Rough figures, taken from calculations and perturbed at random.

As for Cu Σ11(113) with S_Cu at the tight GB site, the average segregation energy per defect with approximate r2SCAN (VASP, on a learned potential's structure, coarse mesh) comes out at -0.25 eV.
The approximate r2SCAN+rVV10 with HSE06 band edges result for the valence band step from the top layer to the bottom layer of BiBrTe on GaSe (remark: this method failed a lab check: barrier for holes) is -0.53 eV.
Result for Au hopping between interstitial positions in α-quartz silicon(IV) oxide (1- charge state), approximate hybrid DFT (HSE06) level, energy barrier for migration along [0 0 1]: about 0.54 eV.
Going by approximate DFT (r2SCAN), the (2−/0) charge transition level above the VBM for the C_N-Ge_Al associate in wurtzite aluminium nitride should be 4.82 eV.
Method: approximate DFT (r2SCAN); property: association energy for Hf_La (q = +1) + H_i (q = -1) -> (Hf_La-H_i) (q = 0) (positive = bound); structure: Hf on La's site next to interstitial H in hexagonal La2O3 (P-3m1); value: 0.7 eV.
For a system consisting of a GeSe/phosphorene van der Waals heterostructure (remark: this method failed a lab check: barrier for holes), the approximate r2SCAN+rVV10 with HSE06 band edges valence band step from the top layer to the bottom layer is -0.34 eV.
Result for P42/mnm TaO2 (110) on a F-43m InP (110) substrate (remark: this method failed a lab check: a barrier's change between two metals on one substrate), approximate r2SCAN+rVV10 with HSE06 band edges level, ΦBn: 0.07 eV.
For the (4−/3−) charge transition level below the CBM of the Ca_Ga-v_Ga associate in monoclinic gallium sesquioxide (remark: Ca_Ga–v_Ga(-3) may not be converged; Ca_Ga–v_Ga(-4) may not be converged; Ca_Ga–v_Ga can rearrange into a lower defect), approximate hybrid DFT (HSE06) yields 1.72 eV.
The predicted metastable (+/2+) charge transition level above the VBM for the Al_Si-Si_N associate in β-trisilicon tetranitride, using approximate DFT (r2SCAN), is 0.93 eV.
Density functional theory with approximate hybrid DFT (HSE06) puts the metastable (0/+) charge transition level above the VBM for the Ge_Ga-H_i associate in wurtzite gallium mononitride (P63mc, #186) at about 1.12 eV.
